{"formula": "CaCu9Al4", "sg": "I4/mcm, #140", "xc": "ML-r²SCAN", "resistivity times mean free path along best axis [×10⁻¹⁶ Ω m²]": 12.5}
{"formula": "Ca2Ag5Au4", "sg": "Fmmm, #69", "xc": "ML-r²SCAN", "unscreened plasma energy of free electrons [eV]": 5.17}
{"formula": "Ba2SrIn11", "sg": "Immm, #71", "xc": "ML-r²SCAN", "resistivity times mean free path along best axis [×10⁻¹⁶ Ω m²]": 19.2}
{"formula": "BaZn(PrO3)F", "sg": "P-6, #174", "xc": "ML-r²SCAN", "refractive index": 1.92}
{"formula": "Ba4ZnSn2", "sg": "I4/mmm", "xc": "ML-r²SCAN", "interband ε2 (1.25 eV)": 18.2}
{"formula": "SrP2O6 (strontium metaphosphate)", "sg": "P21/c, #14", "xc": "ML-r²SCAN", "mean longitudinal polar phonon [meV]": 53.6}
{"formula": "La5Ir2Pd", "sg": "I4/mcm, #140", "xc": "ML-r²SCAN", "rms Fermi velocity [×10⁵ m/s]": 2.63}
{"formula": "FrMnZrF7", "sg": "Cmcm, #63", "xc": "ML-PBEsol+U, of the electrons alone, at long wavelengths", "birefringence": 0.013}
{"formula": "Ni5Zn2AlB2", "sg": "P4/mbm, #127", "xc": "ML-r²SCAN", "interband ε2 (5 eV)": 8.8}
{"formula": "Ti2GeBi3", "sg": "I41/a, #88", "xc": "ML-r²SCAN", "mean interband ε2 from 800 to 2500 nm": 36.9}
{"formula": "Ba4PaFeSiGe3O16", "sg": "P21/c, #14", "xc": "ML-r²SCAN + SOC", "valence spin splitting coefficient α [eV Å]": 0.0000}
{"formula": "Ta5Si5Ni8As8", "sg": "Pm", "xc": "ML-r²SCAN", "colour CIELAB (L*)": 75.8}
{"formula": "Ba2OPt4Si3", "sg": "P-4m2, #115", "xc": "ML-r²SCAN", "formation energy with spin-orbit coupling [eV/atom]": -1.07}
{"formula": "RuCoF6", "sg": "P21/c, #14", "xc": "ML-r²SCAN", "vibrational free energy (50 K) [meV/atom]": 55.5}
{"formula": "RbNiF3 (rubidium nickel fluoride)", "sg": "Pm-3m, #221", "xc": "ML-r²SCAN", "Debye temperature [K]": 426}
{"formula": "Sn4AsPS2", "sg": "P2/m", "xc": "ML-r²SCAN+rVV10", "width of hyperbolic range [eV]": 0.000}
{"formula": "ScTi2Al4Te12Ir3Rh4", "sg": "P3m1, #156", "xc": "ML-r²SCAN", "states at the Fermi level [per eV per atom]": 0.287}
{"formula": "Ce2Ti2SiO9", "sg": "C2/m", "xc": "ML-r²SCAN+U", "magnetisation [T]": 0.120}
{"formula": "Ge4Ag3Au2", "sg": "C2/m, #12", "xc": "ML-r²SCAN", "daylight through a 10 nm film [%]": 20.5}
{"formula": "Eu2Al3GaSn4", "sg": "I4/mmm, #139", "xc": "ML-r²SCAN", "lowest plasmon [eV]": 12.9}
{"formula": "Hf2PtZn4", "sg": "I4/mmm", "xc": "ML-r²SCAN", "lowest plasmon [eV]": 14.9}
{"formula": "KNaVO3", "sg": "C2/c, #15", "xc": "ML-r²SCAN+U shifted to the HSE06 gap", "birefringence at 589 nm": 0.219}
{"formula": "ZnSeO3 (zinc selenite)", "sg": "Pnma, #62", "case": "300 K", "xc": "ML-r²SCAN", "tunnelling percent of conductivity": 23.0}
{"formula": "non-crystalline Te9Se91", "xc": "ML-r²SCAN+rVV10", "remark": "a learned potential made the glass", "mean bond length [Å]": 2.410}